Estimates from a network trained on simulations for possibly hypothetical materials (not simulated directly):

ML-r2SCAN predicts that Pb3Mg3(SeO6)(PO4)2 [P321] has a largest longitudinal piezoelectric voltage constant of 85 mV m/N. ML-r²SCAN+U and HSE06 predicts that Mn₉Fe₃Mo₄O₂₄ [Cc] has a largest longitudinal piezoelectric voltage constant of 17 mV m/N. ML-r2SCAN predicts that BeZn₇Po₈ [F4̄3m] has a largest longitudinal piezoelectric voltage constant of 17 mV m/N. ML-r2SCAN gives Ca₂MoO₅ [C2] a largest longitudinal piezoelectric voltage constant of 134 mV m/N. ML-r²SCAN and HSE06 predicts that Sn₄OF₆ [P2₁2₁2₁] has a largest longitudinal piezoelectric voltage constant of 63 mV m/N. ML-r2SCAN gives CsN₃O₄ [Pca2₁] a largest longitudinal piezoelectric voltage constant of 131 mV m/N. ML-r2SCAN predicts that Al₄Sn₃O₁₂ [Cm] has a largest longitudinal piezoelectric voltage constant of 36 mV m/N. ML-r2SCAN predicts that Na₅Ho₄Si₄O₁₆Br [Cc] has a largest longitudinal piezoelectric voltage constant of 31 mV m/N. ML-r2SCAN predicts that RbGe3NbO9 [P-6c2] has a largest longitudinal piezoelectric voltage constant of 5 mV m/N. ML-r²SCAN+U and HSE06 predicts that K₂NaNd₂Fe₂C₂O₁₂ [P3m1] has a largest longitudinal piezoelectric voltage constant of 31 mV m/N. ML-r2SCAN predicts that Li₅Ho₄Hf₄O₁₆F [I4̄] has a largest longitudinal piezoelectric voltage constant of 7 mV m/N. ML-r2SCAN predicts that LaSn3N5 [P212121] has a largest longitudinal piezoelectric voltage constant of 21 mV m/N. ML-r2SCAN gives MgZnS₂ [P4̄m2] a largest longitudinal piezoelectric voltage constant of 52 mV m/N. ML-r2SCAN predicts that Cu₂CdPSe₂S₂ [C2] has a largest longitudinal piezoelectric voltage constant of 29 mV m/N. ML-PBEsol+U gives BaYCuGaO₅ [P4mm] a largest longitudinal piezoelectric voltage constant of 84 mV m/N. ML-r²SCAN+rVV10 and r²SCAN gives LiCdGaS₃ [Cm] a largest longitudinal piezoelectric voltage constant of 74 mV m/N. ML-r²SCAN+rVV10 and r²SCAN gives K4CdAu2Br8 [Pm] a largest longitudinal piezoelectric voltage constant of 107 mV m/N. ML-r²SCAN+rVV10 and r²SCAN predicts that BaHgSiSe₄ [Ama2] has a largest longitudinal piezoelectric voltage constant of 54 mV m/N. ML-r²SCAN+U and HSE06 gives La₃Cr₉Mo₂C₁₂O₄₂ [R32] a largest longitudinal piezoelectric voltage constant of 34 mV m/N. ML-r²SCAN+rVV10 and r²SCAN gives Ce3CdAlS7 [P63] a largest longitudinal piezoelectric voltage constant of 153 mV m/N. ML-r²SCAN+rVV10 and r²SCAN predicts that Mg₃Be₄Te₇ [C2] has a largest longitudinal piezoelectric voltage constant of 17 mV m/N. ML-r²SCAN+rVV10 and r²SCAN predicts that Li4ZnP2 [I212121] has a largest longitudinal piezoelectric voltage constant of 29 mV m/N. ML-r2SCAN gives BaP [P6̄2m] a largest longitudinal piezoelectric voltage constant of 24 mV m/N. ML-r²SCAN+rVV10 and r²SCAN predicts that La₃AsS₆ [Cmc2₁] has a largest longitudinal piezoelectric voltage constant of 62 mV m/N.